Estimates, from a fitted model

For each compound: ML-estimated volume per atom [Å³]; ML-estimated thermal conductivity [W/mK]; ML-estimated Debye temperature [K]; ML-estimated melting point [K]; ML-estimated formation enthalpy [eV/at.]
GaAsSSe3: 26 1.56 196 830 -0.38
CoSn4Ru: 18.9 18.7 291 1200 -0.16
Al2Fe0.52Co0.48O4: 9.6 6.0 734 2000 -2.90
P21/c SiNa2H6I4N2F6: 17.7 0.76 183 450 -1.42
Na6SiF4(SeF4): 14.3 1.69 376 990 -2.92
LaMg2PN4: 12.5 5.4 562 1900 -1.29
Pnma BiCl0.97I0.03S: 26 0.88 165 810 -0.69
NiSb2Ag: 19.9 33.9 231 970 -0.16
Ba3Mn3Fe5Si6: 18.5 3.36 339 1400 -0.36
K3Cu3W2S2Cl17: 26 0.63 163 520 -1.17
Li4TiO4: 10.0 3.98 691 1400 -2.65
NaScFeBrO3: 15.5 3.85 356 1400 -2.41
In2Hf: 22 19.9 245 1400 -0.27
Nd2Co2S2O3: 15.3 2.64 319 1700 -2.25
Li2Ti12Cu4Br9O4: 17.7 1.43 263 1300 -1.44
P21/c Si(SeO3)2: 13.0 4.63 392 850 -1.57